Estimates, from a fitted model

For each compound: ML-estimated melting point [K]; ML-estimated heat of formation [eV/atom]; ML-estimated coefficient of thermal conductivity [W/mK]; ML-estimated bulk modulus [GPa]
VFe2 | 1700, -0.12, 15.7, 203
AsO | 640, -1.04, 3.71, 15.5
BaLa5 | 1100, 0.00, 8.1, 20.3
Na9Tb3CuBr20 | 790, -1.82, 0.62, 17.0
Pmn21 Li2CdGeSe4 | 1000, -0.87, 2.02, 40.5
Cs0.31Rb1.69 | 320, -0.01, 34.2, 2.36
TiTeO | 1400, -1.96, 5.2, 38.5
Rb5AgF6 | 860, -2.56, 0.75, 31.4
InBS3 | 1100, -0.62, 2.24, 40.8
ScBr3 | 1000, -1.99, 1.70, 15.5
C5P4 | 1000, 0.30, 47.0, 46.5
NdAl7Cd3Au4 | 1200, -0.40, 22.3, 100
PtBe13 | 1800, -0.18, 54, 144
CaPt | 1800, -0.86, 92, 85
RbYCl4 | 960, -2.53, 1.11, 18.4
Cs2IrBr6 | 780, -1.19, 0.58, 12.1